Estimated by a model fitted to DFT

Q: What does ML-predicted r²SCAN+rVV10 give for HfGe2 (001) on top of TiRu (100)?
A: The work of separation is 4.54 J/m².